Estimated by a model fitted to DFT

estimated r2SCAN+rVV10 gives C2/m Hf2Te(001) on Pm-3m PdCu3(100) an ideal work of separation of 2.2 J/m².
estimated r2SCAN+rVV10 predicts that a film of BaHI (001) on MgTa2O6 (100) has an ideal work of separation of 0.5 J/m².
estimated r2SCAN+rVV10 predicts that a film of Ta6S (10-1) on NiSi3P4 (102) (remark: this method failed a lab check: work of separation) has an ideal work of separation of 2.7 J/m².
estimated r2SCAN+rVV10 predicts that a film of Zr3O (0001) on ScNi2 (111) has an ideal work of separation of 4.5 J/m².
estimated r2SCAN+rVV10 predicts that a film of Nb3Pt (111) on Sr3GaN3 (0001) (remark: this method failed a lab check: work of separation) has an ideal work of separation of 3.4 J/m².
estimated r2SCAN+rVV10 predicts that a film of Mo (111) on LaRu2 (100) has an ideal work of separation of 4.3 J/m².
estimated r2SCAN+rVV10 gives a film of TiAl (110) on SiTe2 (0001) an ideal work of separation of 2 J/m².
estimated r2SCAN+rVV10 gives a film of Li (110) on CoPt (100) an ideal work of separation of 3.6 J/m².